# A fitted model's guesses for real and hypothetical materials

With ML-DFT (r2SCAN), we obtain for PuSbN (I4/mmm) a mass per unit volume of 10.1 g/cm^3.